Estimates, from a fitted model

# ML-estimated bulk modulus [gigapascals]; ML-estimated room-temperature thermal conductivity [W/(m K)]; ML-estimated heat of formation [eV/atom]
In4Rb3Si is 18.8 0.73 -0.19
Cd13Co is 59 40.3 0.02
Fe0.9718Co0.0512Sb is 93 4.13 -0.09
EuNi1.83Co0.17As2 is 68 11.0 -0.77
Cs0.97Rb0.03H is 8.1 1.46 -0.29
Hg0.82Fe0.18Se is 49.6 0.66 -0.27
CaPd5Se is 120 25.0 -0.54
FeNaSb is 42.6 4.21 -0.25
O9Sc2W3 is 185 5.6 -2.69
CP2S is 14.0 9.5 0.21
Bi2Rb3Sb3Se9 is 25.4 0.494 -0.60
Y0.38Yb0.62PO4 (I41/amd) is 143 5.4 -3.30
TbIrH6 is 74 3.29 -0.45
Bi3Te3HBr4 is 22.2 0.488 -0.43
Co5Zn8 is 133 25.7 -0.13
Er2OS1.94N0.06 (P21/c) is 103 2.36 -2.93